ML estimates for real and hypothetical materials (not simulated directly).

compound & space group & system & method & remark & transition level ε(+/0) measured from the VBM [eV] \\
\hline
hexagonal hafnium sulfide (HfS$_{2}$) & P6$_{3}$/mmc, #194 & P$_\text{S}$ defect & ML-HSE06 & further charges may be stable & 0.54 \\
tetragonal strontium chromium oxide (SrCrO$_{4}$) & I4$_{1}$/a, #88 & La$_\text{Sr}$ defect & ML-r2SCAN with HSE06 band edges & further charges may be stable & 3.09 \\
cubic ordered In$_{0.75}$Ga$_{0.25}$As & P$\bar{4}$3m, #215 & Sn$_\text{In}$ defect & ML-HSE06 & further charges may be stable & 0.57 \\
monoclinic aluminum selenide (Al$_{2}$Se$_{3}$) & Cc, #9 & vanadium replacing Al & ML-DD-RSH-CAM & further charges may be stable & 0.01 \\
monoclinic gadolinium zirconium oxide (Gd$_{2}$Zr$_{2}$O$_{7}$) & Cc, #9 & Vac$_\text{O}$ defect & ML-HSE06 & further charges may be stable & 4.36 \\
HgTe & P3221 & La on Hg's site & ML-HSE06 & further charges may be stable & 0.99 \\
hexagonal cadmium selenide (CdSe) & P6$_{3}$mc, #186 & Cu$_\text{Cd}$ defect & ML-r2SCAN+rVV10 with HSE06 band edges & further charges may be stable & 0.11 \\
Rb2Sn2Te3 & I213 & Rb on Sn's site & ML-HSE06 & further charges may be stable & 0.16 \\
Cu2HgGeTe4 & Pmn21 & Ce on Hg's site & ML-HSE06 & further charges may be stable & 0.37 \\
orthorhombic potassium silver selenide (KAgSe) & Cmcm, #63 & Vac$_\text{Se}$ defect & ML-DD-RSH-CAM & further charges may be stable & 1.02 \\
orthorhombic magnesium aluminum fluoride (Mg$_{3}$Al$_{2}$F$_{12}$) & Pnnm, #58 & Vac$_\text{F}$ defect & ML-r2SCAN with HSE06 band edges & further charges may be stable & 7.31 \\
anosovite-type Ta$_{3}$N$_{5}$ & - & S$_\text{N}$ defect & ML-DD-RSH-CAM & further charges may be stable & 2.39 \\
Gd2Y8Ta3PbO24 & P-1 & Pb on Y's site & ML-r2SCAN with HSE06 band edges & further charges may be stable & 0.81 \\
monoclinic WO$_{8}$P$_{2}$ & C2/m, #12 & Gd$_\text{W}$ defect & ML-HSE06 & further charges may be stable; 4f levels left out & 0.76 \\
tetragonal zinc indium tin phosphide (ZnIn$_{2}$SnP$_{4}$) & I$\bar{4}$2m, #121 & Sb$_\text{Sn}$ defect & ML-HSE06 & further charges may be stable & 1.28 \\
monoclinic BaTe$_{2}$F$_{10}$ & C2/c, #15 & Vac$_\text{F}$ defect & ML-DD-RSH-CAM & further charges may be stable & 5.56 \\
orthorhombic cerium scandium oxide (CeScO$_{4}$) & Cmmm, #65 & Zr$_\text{Sc}$ defect & ML-HSE06 & further charges may be stable & 2.22 \\
Ag10Hf4O13 & P-1 & interstitial Cu & ML-HSE06 & further charges may be stable & 1.93 \\
BiPO4 & I41/a & Ir on Bi's site & ML-r2SCAN with HSE06 band edges & further charges may be stable & 1.01 \\
monoclinic platinum ruthenium oxide (PtRu$_{11}$O$_{48}$) & C2, #5 & Vac$_\text{Pt}$ defect & ML-HSE06 & further charges may be stable & 1.17 \\
orthorhombic potassium niobium selenide (K$_{3}$NbSe$_{4}$) & Pnma, #62 & W$_\text{Nb}$ defect & ML-HSE06 & further charges may be stable & 1.63 \\
CuZn2GaS4 & I-42m & Mg on Zn's site & ML-r2SCAN with HSE06 band edges & further charges may be stable & 0.01 \\
orthorhombic strontium bismuth tantalum oxide (SrBi$_{2}$Ta$_{2}$O$_{9}$) & Cmc2$_{1}$, #36 & La$_\text{Sr}$ defect & ML-HSE06 & further charges may be stable & 3.87 \\
trigonal Ag$_{4}$Zr$_{2}$B$_{2}$P$_{4}$O$_{19}$ & P$\bar{3}$, #147 & Vac$_\text{P}$ defect & ML-r2SCAN with HSE06 band edges & further charges may be stable & 0.93 \\
cubic cadmium beryllium selenide (Cd$_{3}$BeSe$_{4}$) & P$\bar{4}$3m, #215 & F$_\text{Se}$ defect & ML-HSE06 & further charges may be stable & 1.72 \\
Ba3Sc2NpO9 & P-3m1 & Sb on Sc's site & ML-HSE06 & further charges may be stable & 2.72 \\
rhombohedral cobalt aluminum oxide (CoAl$_{7}$O$_{12}$) & R$\bar{3}$, #148 & F$_\text{O}$ defect & ML-r2SCAN with HSE06 band edges & further charges may be stable & 3.42 \\
Gd3InO6 & Cmc21 & interstitial Gd & ML-DD-RSH-CAM & further charges may be stable & 4.90 \\
zircon-type VYO$_{4}$ & - & Zr$_\text{Y}$ defect & ML-HSE06 & further charges may be stable & 3.67 \\
SrBe2N2 & I4/mcm & S on N's site & ML-DD-RSH-CAM & further charges may be stable & 3.77 \\
orthorhombic Sr$_{7}$GeN$_{6}$ & Pbcn, #60 & O$_\text{N}$ defect & ML-HSE06 & further charges may be stable & 2.20 \\
rhombohedral BaSb$_{2}$B$_{2}$O$_{7}$ & R32, #155 & Te$_\text{Sb}$ defect & ML-HSE06 & further charges may be stable & 2.98 \\